Machine-learning estimates, not calculations

* cubic HgF₂(111) grown on tetragonal LuPO₄(100): surrogate r²SCAN+rVV10 interfacial work of separation 1.3 J/m²
* Pa-3 PdAs2(110) on P-6m2 NbN(10-12): surrogate r²SCAN+rVV10 interfacial work of separation 3.3 J/m²
* cubic HfMo₂(100) grown on cubic Cu₃Au(110): surrogate r²SCAN+rVV10 interfacial work of separation 3.8 J/m²
* TiSi₂(001) [Cmcm] grown on orthorhombic Pd₇Se₄(010): surrogate r²SCAN+rVV10 interfacial work of separation 3 J/m²